At the ML-r2SCAN+U level, SrPu(PO4)2 in C2/m shows a minimum phonon thermal conductivity of 0.99 W/mK.